Machine-learning estimates, not calculations

Formula & Theory & Remark & Work of separation (WoS) [J/m2] \\
\hline
Pm$\bar{3}$m Sc$_3$InN(110) grown on P2$_1$3 CoSi(110) & surrogate r2SCAN+rVV10 & - & 3.16 \\
P4/mmm TiAl(110) grown on P4/nmm PrSF(001) & surrogate r2SCAN+rVV10 & this method failed a lab check: work of separation & 1.74 \\